Machine-learned estimates follow: all values approximate what the named method would give, and none is a calculation or measurement. Some random noise has been added.

Modelling the Y (hcp)/Ge(001) heterointerface hosting one Ti atom in an interstitial position (remark: an idealized interface) with ML-r2SCAN, one finds that the segregation energy (best interface site versus semiconductor bulk, negative values favour pile-up) is about -3.18 eV.
Result for the Sn-on-Si substitution at the interface between GdSi2 and Si(110) (remark: an idealized interface), ML-r2SCAN level, dopant segregation energy (positive if the dopant prefers the semiconductor interior to every interface site): about -0.4 eV.
Question: For P at a site normally held by Si at an interface site in the W/Si(110) stack (remark: an idealized interface), what is the segregation energy (best interface site versus semiconductor bulk, negative values favour pile-up) in ML-r2SCAN? Answer: -0.9 eV.
Density functional theory with ML-r2SCAN puts the best-site segregation energy for the Ta interstitial in the interfacial region of Au/Si(111) (remark: an idealized interface) at -2.08 eV.
For the Zn interstitial at the buried interface of TaAl3-covered Si(001) (remark: an idealized interface), the ML-r2SCAN segregation energy (minimum dopant energy over interface sites minus its energy within the semiconductor) is -0.7 eV.
Entry for interstitial Cr placed at the Cr-on-Ge(001) interface (remark: an idealized interface): ML-r2SCAN segregation energy per atom (most stable interface position minus a position inside the semiconductor) = -4.4 eV.
For NiAs on Ge(001) with an extra Fe atom between lattice sites at the interface (remark: an idealized interface), the ML-r2SCAN interfacial dopant segregation energy is about -2.7 eV.
Entry for the Se_Ge substitutional defect placed at the Hf3Ge2 (U3Si2 type)-on-Ge(110) interface (remark: an idealized interface): ML-r2SCAN dopant segregation energy (best interface site relative to the semiconductor interior, negative if the interface is preferred) = about -2.58 eV.
Going by ML-r2SCAN, the segregation energy per dopant atom for an interface between Pd2Ge and Ge(111) containing the Cl interstitial (remark: an idealized interface) should be -2.3 eV.
Here the dopant segregation energy (best interface site relative to the semiconductor interior, negative if the interface is preferred) for an interface between amorphous B0.9Hf0.1O1.55 and Si(001) containing the Mn interstitial (remark: an idealized interface; a learned potential made the glass) is given by ML-r2SCAN as 0.1 eV.
We report the ML-r2SCAN best-site segregation energy for substitutional Be at the interface of Ti on Si(110) (remark: an idealized interface) as about -1.6 eV.
Next is substitutional Be where Mo meets Si(111) (remark: an idealized interface), where ML-r2SCAN puts the bulk-to-interface segregation energy at about -1.8 eV.
The segregation energy (dopant energy at the best interface site minus that inside the semiconductor) that ML-r2SCAN assigns to the NbNi3/Si(111) interface with an extra Cu atom between lattice sites (remark: an idealized interface) is -1.8 eV.
The entry for a single Fe interstitial at the interface of Al on SiGe(110) (remark: an idealized interface) records the ML-r2SCAN interfacial segregation energy (energy at the preferred interface site, taking the semiconductor interior as zero) as -2.75 eV.
